ML estimates for real and hypothetical materials (not first-principles results)

At the ML-r2SCAN level, Na2InPSe4 [P1, triclinic] shows a clamped-ion permittivity ε∞ computed with the r2SCAN functional of 6.3.

According to an ML model of the study of a defect (r²SCAN, against HSE06's band edges), Eu_i in CdSe [P63mc, hexagonal] (remark: further charges may be stable) has a formation energy of the defect with the Fermi level at mid-gap, under growth conditions that favour it of 1.1 eV.

At the ML-HSE06 level, Li_Sr in SrMg2As2 [P-3m1, trigonal] (remark: further charges may be stable) shows a charge-state transition level (0/-) referenced to the VBM of 0.0 eV.

At the ML-HSE06 level, Ba5Ca12Mg8Po25 [Ama2, orthorhombic] shows an estimated band gap of 1.8 eV.

At the ML-HSE06+SOC level, the AlxGa1−xSb (x = 0.625)/In0.875Ga0.125As0.6875P0.3125 interface (substrate: Zn0.375Cd0.625Se(001)) (remark: this method failed a lab check) shows a conduction band discontinuity ΔEc (positive if higher in the second layer) of -1.0 eV.

According to an ML model of the bands' velocities (r²SCAN, with PBEsol's spin-orbit correction), Th3Si2OsBr4 [Amm2, orthorhombic] has a ħω_p (r²SCAN) of 1.8 eV.

At the ML-r2SCAN level, TaVIn3C3 [Cm] shows a room-temperature resistivity of 26 μΩ-cm.

At the ML-HSE06 level, a (001)-oriented surface of Ta8Fe3Ni9O32 [C2/m, monoclinic] (from the bulk band edges) shows an ionisation energy of 5.3 eV.

According to ML-r2SCAN, Al_Si in Si3N4 [P63/m, hexagonal] (remark: further charges may be stable) has a charge-state transition level (0/-) referenced to the VBM of 0.7 eV.

According to ML-r2SCAN, a (001)-oriented surface of Fe3Rh [I4, tetragonal] has a specific surface energy of 2.4 J/m².

According to ML-r2SCAN, Gd2SnO5 [Pnma, orthorhombic] (temperature: 300) has an isotopically pure average lattice thermal conductivity at 300 K (r2SCAN, BTE) of 6 W/(m K).

According to ML-r²SCAN+rVV10, Cd14GeSe16 [Cm, monoclinic] has a ΔHf of -0.7 eV/atom.

According to ML-r2SCAN, RbBa2ReN4 [P21, monoclinic] has a CBM effective mass of 1.3 mₑ.

At the ML-r²SCAN+rVV10 with HSE06 band edges level, ZnSb2O6(100) with a Mo(110) overlayer (remark: this method failed a lab check) shows a Schottky barrier height for electrons of -0.6 eV.

At the ML-HSE06 level, Eu_Ag in AgCd2GaS4 [I-42m, tetragonal] (remark: further charges may be stable) shows a charge-state transition level (+/0) referenced to the VBM of 2.0 eV.

According to ML-r²SCAN+rVV10, glassy Se0.42As0.33In0.13Sb0.12 (remark: a learned potential made the glass) has an E_form of -0.2 eV/atom.